Estimates for ideal, clean interfaces

Calculations on Ca(001) on Ni2Si(100) (Co2Si structure) with ML-estimated r2SCAN+rVV10 (remark: this method has passed no lab check, and failed one on pairs that react) yield a work of separation of 2.48 J/m².

Calculations on rhombohedral CuAlO2(01-12) covered by TiAl(110) with ML-estimated r2SCAN+rVV10 (remark: this method failed a lab check: work of separation) yield a work of separation of 1.64 J/m².

Calculations on Zr5Te6(10-11) covered by Mo2N(001) with ML-estimated r2SCAN+rVV10 yield a work of separation of 1.43 J/m².

Calculations on InGaN2(100) [wurtzite (11-20)] covered by rhombohedral CuAlO2(01-12) with ML-estimated r2SCAN+rVV10 yield a work of separation of 1.39 J/m².

With ML-estimated r2SCAN+rVV10, we obtain for Rh(001) on B-ended MoB2(0001) (rhombohedral MoB2 structure) (remark: this method has passed no lab check, and failed one on pairs that react) a work of separation of 5.15 J/m².

With ML-estimated r2SCAN+rVV10, we obtain for Fm-3m Pt(110) on I4/mmm TiGa3(001) a work of separation of 4.85 J/m².

Calculations on the Mo(110)/W5Si3-type W5Si3(101) interface with ML-estimated r2SCAN+rVV10 (remark: this method has passed no lab check, and failed one on pairs that react) yield a work of separation of 4.78 J/m².

Calculations on Fd-3m TiW(111) [bcc (111)] on Fm-3m Co2MnSi(110) with ML-estimated r2SCAN+rVV10 yield a work of separation of 4.08 J/m².